Machine-learning estimates, not calculations

At the estimated r²SCAN+rVV10 level, NbRh₃(100) (Pm3̄m) on a Pd₃Sn(100) (Pm3̄m) substrate shows a work of separation of 5.41 J/m².